Within an ML model of a dielectric-dependent hybrid with spin–orbit coupling, BaTiO3/Ba0.5Ca0.5TiO3 on SrTiO3(001) (remark: this method failed a lab check) is found to have a valence band offset E_v(BaTiO3) − E_v(Ba0.5Ca0.5TiO3) of 0.16 eV.